# Approximate values from a learned model for known or invented materials (not simulated directly)

ML-r2SCAN gives LiAsF4 in I41/amd a universal anisotropic index of 1.9.